{"compound": "glassy Al0.43La0.38Si0.11Ti0.08O1.6", "method": "ML-r2SCAN", "remark": "a learned potential made the glass", "predicted electronic band gap taking tail states into account [eV]": 3.72}
{"compound": "BaCr(VO4)2", "space_group": "C2/m, No. 12", "method": "ML-r2SCAN+U", "modulus of rigidity [GPa]": 34.1}
{"compound": "Sr/F-terminated diamond(001)", "method": "ML-r2SCAN", "interface energy [J/m²]": -4.03}
{"compound": "glassy Se0.39Ge0.24S0.24Te0.13", "method": "an ML model of a learned potential", "dens. [g/cm³]": 3.73}
{"compound": "SrMo2O6", "space_group": "P2_1/c, No. 14", "method": "ML-r2SCAN", "εs": 22.7}
{"compound": "Fe", "space_group": "Fm-3m, No. 225", "system": "dilute Cu solute", "method": "ML-r2SCAN", "solution energy relative to the elemental solute [eV]": 0.61}
{"compound": "ZrIn4Ga2Al", "space_group": "R-3m, No. 166", "method": "ML-r2SCAN", "bulk modulus B [GPa]": 66}
{"compound": "CdAlAsS", "space_group": "R3m, No. 160", "method": "ML-r2SCAN and r2SCAN+rVV10", "εs": 9.7}
{"compound": "CuPd(110) on Pb-ended PbTiO3(100) (tetragonal perovskite structure)", "method": "ML-r2SCAN+rVV10 with HSE06 band edges", "n-type Schottky barrier [eV]": 1.57}
{"compound": "Mn7SnO3F13", "space_group": "Pmmn, No. 59", "system": "300 K", "method": "ML-r2SCAN+U", "isotope-pure lattice thermal conductivity (LTC) [W/mK]": 2.69}
{"compound": "glassy aluminum hafnium silicon oxynitride (Al0.56Hf0.26Si0.18O0.688N0.688)", "method": "ML-r2SCAN+rVV10", "remark": "a learned potential made the glass", "E_form [eV atom⁻¹]": -2.30}
{"compound": "Cu5P4W6O20", "space_group": "P1", "method": "ML-r2SCAN+U+rVV10", "remark": "without LO-TO splitting", "ω_max(Γ) [cm-1]": 1088}
{"compound": "La4BBi2", "space_group": "I4/mmm, No. 139", "method": "ML-r2SCAN", "formation enthalpy [eV atom⁻¹]": -0.79}
{"compound": "SeIBr", "space_group": "Pna21", "method": "ML-r2SCAN+D4", "modulus of rigidity [GPa]": 5.2}
{"compound": "Zr4AlCu7Au8O16", "space_group": "Fdd2, No. 43", "method": "ML-r2SCAN", "clamped-ion permittivity ε∞ computed with the r2SCAN functional": 8.3}
{"compound": "TiMnCu2S4", "space_group": "Cc", "system": "Ti vacancy", "method": "ML-HSE06", "remark": "further charges may be stable", "transition level ε(0/1-) measured from the VBM [eV]": 0.59}